These calculated values have been blurred a little, so none is exact

Task: estimate the approximate HSE06 result for the Ca-on-Hf substitution directly beside W substituting for Hf in monoclinic HfO2 (space group P21/c).
Answer: binding energy (positive if they attract) (Ca_Hf(-2) + W_Hf(0) → Ca_Hf–W_Hf(-2)) 0.71 eV